Surrogate-model predictions

crystal & functional & remark & work of separation (WoS) [J/m2] \\
\hline
film of SmRh(111) (Pm$\bar{3}$m) on ScAlN$_2$(010) (Pmc2$_1$) [wurtzite (10-10)] & ML-predicted r²SCAN+rVV10 & this method failed a lab check: work of separation & 2.46 \\
P63/mmc Mg(10-10) on P63mc PbI2(0001) [4H polytype] & ML-predicted r²SCAN+rVV10 & this method failed a lab check: work of separation & 0.2 \\
film of Mo$_2$N(001) (I4$_1$/amd) on SrS$_2$(001) (I4/mcm) & ML-predicted r²SCAN+rVV10 & this method failed a lab check: work of separation & 3.04 \\
film of Ti$_2$O(0001) (P$\bar{3}$m1) on SrBiO$_3$(011) (P2$_1$/c) & ML-predicted r²SCAN+rVV10 & this method failed a lab check: work of separation & 5.25 \\
film of Pt$_2$Ge(10$\bar{1}$0) (P$\bar{6}$2m) on BaTe$_2$(112) (I4/mcm) & ML-predicted r²SCAN+rVV10 & this method failed a lab check: work of separation & 1.44 \\
P42/mnm MgF2(100) on P-3m1 Tm2O2S(01-11) & ML-predicted r²SCAN+rVV10 & - & 0.77 \\
film of CoPt(001) (P4/mmm) on MgAu(111) (Pm$\bar{3}$m) & ML-predicted r²SCAN+rVV10 & - & 2.91 \\
film of AuZn(100) (Pm$\bar{3}$m) on LiTl(100) (Pm$\bar{3}$m) & ML-predicted r²SCAN+rVV10 & - & 1.96 \\
Pm-3m RuAl(100) on P41212 Ti5Si4(001) & ML-predicted r²SCAN+rVV10 & - & 6.33 \\
I4/mcm Ir3Si(101) on Im-3m Ta(110) & ML-predicted r²SCAN+rVV10 & - & 6.11 \\
film of Bi$_4$Se$_3$(0001) (R$\bar{3}$m) on Zr$_5$Te$_4$(110) (I4/m) & ML-predicted r²SCAN+rVV10 & - & 0.67 \\
film of Ru$_5$Si$_3$(010) (Pbam) on VN(100) (Fm$\bar{3}$m) & ML-predicted r²SCAN+rVV10 & - & 2.23 \\
film of Pm(0001) (P6$_3$/mmc) on Mo$_2$B(101) (I4/mcm) & ML-predicted r²SCAN+rVV10 & - & 3.44 \\
film of Ti$_3$AlC$_2$(0001) (P6$_3$/mmc) on SrCO$_3$(001) (Pnma) & ML-predicted r²SCAN+rVV10 & this method failed a lab check: work of separation & 0.96 \\
film of NbIr(101) (P4/mmm) on Al(111) (Fm$\bar{3}$m) & ML-predicted r²SCAN+rVV10 & - & 4.29 \\
P63/mmc Ti3SiC2(0001) on Fm-3m Rh(111) & ML-predicted r²SCAN+rVV10 & - & 5.98 \\
Pbam Y4C5(110) on P63/mmc SrAgP(10-12) & ML-predicted r²SCAN+rVV10 & this method failed a lab check: work of separation & 1.34 \\
film of Cu$_2$HgGeS$_4$(110) (I$\bar{4}$2m) on AgAlS$_2$(110) (I$\bar{4}$2d) & ML-predicted r²SCAN+rVV10 & - & 0.96 \\
film of NiTe$_2$(0001) (P$\bar{3}$m1) on NbSi$_2$(10$\bar{1}$0) (P6$_2$22) & ML-predicted r²SCAN+rVV10 & - & 1.69 \\
film of TaO$_2$(100) (P4$_2$/mnm) on C(0001) (P6$_3$/mmc) & ML-predicted r²SCAN+rVV10 & - & 0.43 \\
I41/amd WB(112) on Fm-3m LiI(100) & ML-predicted r²SCAN+rVV10 & this method failed a lab check: work of separation & 0.71 \\
film of ZrSiSe(001) (P4/nmm) on CuS$_2$(100) (Pa$\bar{3}$) & ML-predicted r²SCAN+rVV10 & - & 0.29 \\
film of YGa$_2$(10$\bar{1}$1) (P6/mmm) on MnAs(10$\bar{1}$0) (P6$_3$/mmc) & ML-predicted r²SCAN+rVV10 & - & 1.62 \\
film of Pt(100) (Fm$\bar{3}$m) on Ba$_2$PbO$_4$(110) (I4/mmm) & ML-predicted r²SCAN+rVV10 & this method failed a lab check: work of separation & 1.76 \\